compound  method  interface energy [J/m²]
YZn deposited on GaN (10-10)  ML-r²SCAN  -0.5